A fitted model's guesses for materials that may not exist (not first-principles results).

compound  functional  contact potential [eV]
film of Nb4O5 (100) on tin (100)  ML-r2SCAN+rVV10  0.05
film of holmium (10-10) on YZn (100), fit 3  ML-r2SCAN+rVV10  -0.89
film of MgCu2 (100) on tungsten diboride (10-12)  ML-r2SCAN+rVV10  -0.58
film of tantalum nitride (10-11) [P-62m] on TiRe (110)  ML-r2SCAN+rVV10  -0.69